Estimates for ideal, clean interfaces

compound, theory, remark, ideal work of separation [J/m²]
Im-3m Nb(110) on a R-3m Ba2PCl(10-14) substrate, ML-estimated r2SCAN+rVV10, this method failed a lab check: work of separation, 1.33
Cmcm YGe(001) on Pnma ThS2(001), ML-estimated r2SCAN+rVV10, this method failed a lab check: work of separation, 1.3
P63/mcm Zr5Al3C(10-10) on a F-43m TiPtGe(100) substrate, ML-estimated r2SCAN+rVV10, this method failed a lab check: work of separation, 3.04
Pm-3m HoRh(111) on R-3m Y2C(0001), ML-estimated r2SCAN+rVV10, -, 2.61